Estimates from a network trained on simulations for possibly hypothetical materials (not calculations).

compound & symmetry & method & remark & result \\
\hline
Cs2U2SnTe6 & C2/m, #12 & ML-r²SCAN+rVV10 & - & formation energy -1.0 eV per atom \\
GdTaCrS2O4 & C2/c, #15 & ML-r2SCAN & without LO-TO splitting & highest optical phonon frequency at Γ 833 1/cm \\